BeB2O4 (Pna2_1) was studied in ML-r2SCAN meta-GGA, where its mean κ_lat at 300 K with no phonon–isotope scattering (r2SCAN phonon BTE) equals 112 W m⁻¹ K⁻¹.
Be3CrCo6AsO16 (P-1) (absolute temperature 300 K) was studied in ML-r2SCAN+U, where its lattice thermal conductivity κl in the absence of isotopic disorder equals 35 W m⁻¹ K⁻¹.
Within ML-r2SCAN+U, NaMnAs2O7 (C2) (absolute temperature 300 K) is found to have a lattice thermal conductivity κl in the absence of isotopic disorder of 1.86 W m⁻¹ K⁻¹.
Within ML-r2SCAN+rVV10, C12H26S2 (P-1) (absolute temperature 300 K) is found to have a lattice thermal conductivity κl in the absence of isotopic disorder of 1.82 W m⁻¹ K⁻¹.
Within ML-r2SCAN meta-GGA, Cs2CuPdI5 (P4/mmm) (temperature: 300) is found to have a mean κ_lat at 300 K with no phonon–isotope scattering (r2SCAN phonon BTE) of 0.321 W m⁻¹ K⁻¹.
KAlSeS (Cc) (temperature: 300) was studied in ML-r2SCAN meta-GGA, where its mean κ_lat at 300 K with no phonon–isotope scattering (r2SCAN phonon BTE) equals 0.87 W m⁻¹ K⁻¹.
Within ML-r2SCAN meta-GGA, Al9Si2O16(FeO3) (Cm) is found to have a mean κ_lat at 300 K with no phonon–isotope scattering (r2SCAN phonon BTE) of 14.6 W m⁻¹ K⁻¹.
Within ML-r2SCAN meta-GGA, Y3BS6 (Cmc2_1) is found to have a mean κ_lat at 300 K with no phonon–isotope scattering (r2SCAN phonon BTE) of 3.3 W m⁻¹ K⁻¹.